{"formula": "SrPdV2O8", "sg": "No. 12", "xc": "ML-r2SCAN+U", "CBM effective mass [m₀]": 2.33}
{"formula": "a-SiO2-In2O3-MgO (molar ratio 65:27.4:7.6)", "xc": "ML-r2SCAN+rVV10", "remark": "a learned potential made the glass", "formation energy per atom [eV/atom]": -2.47}
{"formula": "NbSO5", "sg": "No. 1", "xc": "ML-r2SCAN+rVV10", "remark": "without LO-TO splitting", "highest Γ-point phonon frequency [1/cm]": 1195}
{"formula": "(001)-oriented IrS2 surface", "sg": "No. 13", "xc": "ML-r2SCAN+D4", "surface energy per unit area [J/m2]": 0.64}
{"formula": "K2BaMgCd6As6", "sg": "P-1", "xc": "ML-r2SCAN+rVV10", "formation energy per atom [eV/atom]": -0.57}
{"formula": "Sr3Ca4O12", "sg": "No. 5", "xc": "ML-r²SCAN", "predicted Eg [eV]": 3.52}
{"formula": "ZnHf2Se4", "sg": "No. 227", "xc": "ML-HSE", "predicted Eg [eV]": 0.00}
{"formula": "Ba4Mn3Te3P4S16", "sg": "P1", "case": "(01-1) surface", "xc": "ML-r²SCAN", "surface energy per unit area [J/m2]": 0.31}
{"formula": "PdS2 monolayer/Ta2Se interface", "xc": "ML-r2SCAN+rVV10 with HSE06 band edges", "remark": "this method failed a lab check", "barrier height ΦBn [eV]": 0.39}
{"formula": "amorphous Sb19Ga23S58", "xc": "an ML model of a learned potential", "specific mass [g/cm^3]": 3.81}
{"formula": "amorphous Si51Na32Hf9B8 oxide", "xc": "ML-r2SCAN with HSE06's shift", "remark": "a learned potential made the glass; this method failed a lab check", "predicted Tauc-plot optical bandgap [eV]": 6.21}
{"formula": "NaLiMgPbS4", "sg": "No. 7", "xc": "ML-HSE", "predicted Eg [eV]": 2.46}